Throughout this document, values are a machine-learned model's estimates of what the named functional would produce, not calculations or measurements. Some random noise has been added.

Note on the interface between Pb(111) and B-ended aluminium diboride-type TaB2(0001) containing S at a dose of 1.3e15 cm^-2 (remark: not checked against measurements): relaxed film-substrate work of separation with ML-estimated r2SCAN is 0.21 J/m².
The ML-estimated r2SCAN+rVV10 number for the impurity-modified work of separation of Al(111) in contact with Ti-ended Ti5Si3(0001) (Mn5Si3 structure) across an interface containing 2.1 atoms of Si per square nanometre (remark: this method has passed no lab check, and failed one on pairs that react) is 2.5 J/m².
This section concerns one S atom in place of a host Si atom at the plane of contact between Sb (arsenic type) and SiGe(110) (remark: an idealized interface), whose interface segregation energy (lowest-energy interface site minus semiconductor bulk site) in ML-estimated r2SCAN is -2.2 eV.
ML-estimated r2SCAN+rVV10 predicts the relaxed work of separation (impurity left on the energetically preferred surface) for the interface between Ru(0001) and baddeleyite-type HfO2(111) containing O at 8.2 atoms per nm² (remark: this method failed a lab check: a work of adhesion's change between two substrates) to be 1.3 J/m².
Using ML-estimated r2SCAN, we find that the interfacial dopant segregation energy for P occupying one Si site at the junction of Ta5B6 and Si(110) (remark: an idealized interface) is -0.9 eV.
In ML-estimated HSE06, the binding energy (neutral pair relative to its separate neutral parts, positive if bound) associated with a vacancy on the Sr sublattice immediately neighbouring the Cd_Sr substitutional defect in tetragonal SrTiO3 is -0.01 eV.
Question: For TiN(001) on CrB-type VB(101) with Mg at 4.4 atoms per nm² trapped beneath the film (remark: not checked against measurements), what is the interfacial work of separation (both surfaces relaxed, impurity retained by the one that binds it more strongly) in ML-estimated r2SCAN? Answer: 1.5 J/m².
ML-estimated r2SCAN predicts the relaxed adhesion energy (work per area to split the interface, minimized over which surface keeps the impurity) for CuAu(101) on CuAl2-type Ta2Si(112) with 9.7e14 Cr atoms per square centimetre where the two meet (remark: not checked against measurements) to be 3.0 J/m².
When W occupying one Al site as a nearest neighbour of a single Si atom replacing O in rhombohedral LaAlO3 (remark: all defects neutral) is treated with ML-estimated HSE06, the defect-defect binding energy is 1.5 eV.
With ML-estimated HSE06, the binding energy (cost of moving the two defects far apart, all species neutral) for Pt on a host lattice site and Re at a site normally held by Si on neighbouring sites in Si is 0.5 eV.
For the 1NN complex of a single B interstitial with the Mn interstitial in GeO2 (P42/mnm), we find the ML-estimated HSE06 binding energy (drop in energy from two distant neutral defects to one neutral pair) to be about -0.6 eV.
Result for the first-neighbour pair formed by substitutional Sb on the Mo site and Ni at a site normally held by Te in monolayer MoTe2 (remark: all defects neutral), ML-estimated HSE06 level, defect-pair binding energy: about 2.4 eV.
At the ML-estimated r2SCAN level, the relaxed separation energy per unit area for the Pd(111)/S-ended Ti2SC(0001) (211 MAX structure) interface with F at 1.6 atoms per nm² (remark: not checked against measurements) is 0.8 J/m2.
In this work, the defect-defect binding energy for an extra Pt atom between lattice sites adjacent to an extra N atom between lattice sites in Si3N4 (remark: all defects neutral) at the ML-estimated HSE06 level is 3.7 eV.
According to ML-estimated HSE06, the pair binding strength (energy by which the neutral pair lies below its separate neutral constituents) for litharge-type SnO containing one Nb atom in place of a host Sn atom and an extra Zn atom between lattice sites as nearest neighbours equals 1.3 eV.
What does ML-estimated HSE06 give for the neutral-state binding energy of the Nb_i defect and Na occupying one Ge site in adjacent positions in the germanium lattice? 2.7 eV.
